At the ML-DFT-r2SCAN level, LaPdCu (P-6m2) shows a product of resistivity and mean free path of 15.4 ×10⁻¹⁶ Ω m². At the ML-r2SCAN+rVV10 level, Ba₆Th₄Sn₉Rh₂ (No. 149) shows a product of resistivity and mean free path of 62.6 ×10⁻¹⁶ Ω m².